| formula | space group | case | theory | remark | result |
|---|---|---|---|---|---|
| HgPtBr5 | #15 | - | ML-HSE06 | - | predicted E_gap 0.47 eV |
| Ru (10-10)/single-layer MoS2 | - | - | ML-r²SCAN+rVV10 with HSE06 band edges | this method failed a lab check | ΦBn 0.83 eV |
| C24H22ClNO3 | #1 | - | ML-r²SCAN+rVV10 | - | electron band mass 9.1 m₀ |
| CsNiO2F | Ama2 | - | ML-HSE06 | - | predicted E_gap 2.96 eV |
| NaOsF6 | #52 | - | ML-r²SCAN and HSE06 | - | static k value 4.86 |
| Hf2MoO7 | P21 | interstitial H | ML-HSE06 | further charges may be stable | charge-state transition level (+1/0) referenced to the VBM 2.88 eV |
| Sr3In2O6 | #139 | diffusion of interstitial Sr, ion charge: 2, path: the easiest | ML-r²SCAN on a learned potential's paths | - | migration barrier Em 0.61 eV |
| amorphous Si65Zr35 oxide | - | - | ML-r²SCAN+rVV10 | a learned potential made the glass | Young's modulus (Y) 74 GPa |